Predictions of a model fitted to DFT for possibly hypothetical materials

Li2O (Pn-3m, cubic), interstitial H atom
functional: ML-r²SCAN
remark: further charges may be stable
(+/0) charge transition level above the VBM: 3.66 eV

VMoO5F (Pm, monoclinic), F vacancy
functional: ML-DD-RSH-CAM
remark: further charges may be stable
(+/0) charge transition level above the VBM: 2.97 eV

AgGa2AsSe2 (I-4m2), Sb on Ag's site
functional: ML-r2SCAN+rVV10 with HSE06 band edges
remark: further charges may be stable
(+/0) charge transition level above the VBM: 0.74 eV

chalcopyrite MgGeP2, Sb substitutional on Ge
functional: ML-DD-RSH-CAM
remark: further charges may be stable
(+/0) charge transition level above the VBM: 1.93 eV

CaMg2N2 (P-3m1, trigonal), Sc substitutional on Mg
functional: ML-r2SCAN with HSE06 band edges
remark: further charges may be stable
(+/0) charge transition level above the VBM: 3.15 eV

MoO3 (Pnma), Cl on O's site
functional: ML-DD-RSH-CAM
remark: further charges may be stable
(+/0) charge transition level above the VBM: 2.68 eV

ZnGa2SiAs4 (I-42m), Sn on Ga's site
functional: ML-HSE
remark: further charges may be stable
(+/0) charge transition level above the VBM: 1.67 eV

Tl2SnO3 (Cmcm, orthorhombic), Sn vacancy
functional: ML-DD-RSH-CAM
remark: further charges may be stable
(+/0) charge transition level above the VBM: 0.74 eV

Ba3AlF9 (Pnma, orthorhombic), F vacancy
functional: ML-r2SCAN with HSE06 band edges
remark: further charges may be stable
(+/0) charge transition level above the VBM: 6.76 eV

CdZn4O5 (I-4m2, tetragonal), Al substitutional on Zn
functional: ML-DD-RSH-CAM
remark: further charges may be stable
(+/0) charge transition level above the VBM: 2.92 eV

MgCa7O8 (P3m1, trigonal), Mg interstitial
functional: ML-r2SCAN with HSE06 band edges
remark: further charges may be stable
(+/0) charge transition level above the VBM: 5.13 eV

KCu2NbSe4 (Ama2), N on Se's site
functional: ML-DD-RSH-CAM
remark: further charges may be stable
(+/0) charge transition level above the VBM: 0.66 eV

Cd2GeSiAs4 (I-4), N on Si's site
functional: ML-DD-RSH-CAM
remark: further charges may be stable
(+/0) charge transition level above the VBM: 0.59 eV

Sr3Si2As4 (C2/c, monoclinic), O substitutional on As
functional: ML-DD-RSH-CAM
remark: further charges may be stable
(+/0) charge transition level above the VBM: 1.56 eV

Bi2Mo3O12 (Pba2, orthorhombic), O vacancy
functional: ML-HSE
remark: further charges may be stable
(+/0) charge transition level above the VBM: 3.58 eV

Ba3(AsO4)2 (R-3m, rhombohedral), Ta substitutional on As
functional: ML-r2SCAN with HSE06 band edges
remark: further charges may be stable
(+/0) charge transition level above the VBM: 1.22 eV

Cs2SnF6 (P-3m1), F vacancy
functional: ML-DD-RSH-CAM
remark: further charges may be stable
(+/0) charge transition level above the VBM: 8.52 eV

Li5TaO5 (C2/m), Tb on Li's site
functional: ML-r2SCAN with HSE06 band edges
remark: further charges may be stable; 4f levels left out
(+/0) charge transition level above the VBM: 4.87 eV

Mg9Ge5 (R-3, rhombohedral), Mg interstitial
functional: ML-HSE
remark: further charges may be stable
(+/0) charge transition level above the VBM: 0.30 eV

Li3BN2 (P21/c, monoclinic), Si substitutional on N
functional: ML-r2SCAN with HSE06 band edges
remark: further charges may be stable
(+/0) charge transition level above the VBM: 1.92 eV

Si3ZrO8 (I-42m, tetragonal), P substitutional on Si
functional: ML-DD-RSH-CAM
remark: further charges may be stable
(+/0) charge transition level above the VBM: 6.79 eV

InGaO3 (C2/c, monoclinic), Sn substitutional on In
functional: ML-r2SCAN with HSE06 band edges
remark: further charges may be stable
(+/0) charge transition level above the VBM: 3.20 eV

SbAsO3 (P21/c), Se on As's site
functional: ML-HSE
remark: further charges may be stable
(+/0) charge transition level above the VBM: 2.57 eV

Mg8Hg4Zn4TeS15 (Cm, monoclinic), Mn substitutional on Zn
functional: ML-HSE
remark: further charges may be stable
(+/0) charge transition level above the VBM: 0.01 eV